Learned estimates of DFT results (not simulated directly).

ML-HSE06+SOC run on Si0.0625Ge0.9375/Si0.96875Ge0.03125 heterostructure, pseudomorphic on Si0.5Ge0.5(001) (remark: this method failed a lab check) finished: conduction band lineup (second layer measured from the first layer) = -0.64 eV